Estimates for ideal, clean interfaces

I41md TaAs(101) on I41/amd Sn(100) was studied in ML-predicted r2SCAN+rVV10, where its work of separation equals 1.82 J/m². a L12 ScRh$_{3}$(100)/perovskite GdScO$_{3}$(100) junction was studied in ML-predicted r2SCAN+rVV10 (remark: this method failed a lab check: work of separation), where its work of separation equals 1.95 J/m². Within ML-predicted r2SCAN+rVV10, a cubic Ti$_{2}$C(100)/cubic TiN(100) junction is found to have a work of separation of 4.46 J/m². a rock-salt HoS(100)/cubic BaF$_{2}$(111) junction was studied in ML-predicted r2SCAN+rVV10 (remark: this method failed a lab check: work of separation), where its work of separation equals 0.84 J/m². Cmcm Nb2B3(010) on Fm-3m RbCl(100) was studied in ML-predicted r2SCAN+rVV10 (remark: this method failed a lab check: work of separation), where its work of separation equals 0.42 J/m². R3m NiS(10-11) on Pnnm Pd2B(010) was studied in ML-predicted r2SCAN+rVV10, where its work of separation equals 1.73 J/m². Within ML-predicted r2SCAN+rVV10, a tetragonal TiAl(001)/cubic ScPd$_{3}$(111) junction is found to have a work of separation of 4.07 J/m². Within ML-predicted r2SCAN+rVV10, Fm-3m PtSn2(111) on R-3m Ti8C5(0001) is found to have a work of separation of 2.99 J/m². Within ML-predicted r2SCAN+rVV10, P63/mmc Mg(10-10) on Pmmn CuTe(001) is found to have a work of separation of 0.7 J/m². Within ML-predicted r2SCAN+rVV10, a tetragonal MnIr(110)/hexagonal ZrNi$_{3}$(10-10) junction is found to have a work of separation of 4.66 J/m². a Ba(110)/Y$_{2}$Si$_{2}$O$_{7}$(111) stack was studied in ML-predicted r2SCAN+rVV10 (remark: this method failed a lab check: a work of adhesion's change between two substrates), where its work of separation equals 0.94 J/m². Within ML-predicted r2SCAN+rVV10, a hexagonal WC(10-10)/orthorhombic CoB(110) junction is found to have a work of separation of 4.52 J/m².